ML-DFT-r2SCAN gives Pt40Zn7V8O [P4/mmm, No. 123] a maximum plasma frequency of 3.7 eV.